| Crystal | Symmetry | Method | G [GPa] |
|---|---|---|---|
| Al2Tb10Br15 | P-1, no. 2 | ML-r2SCAN+rVV10 | 15.5 |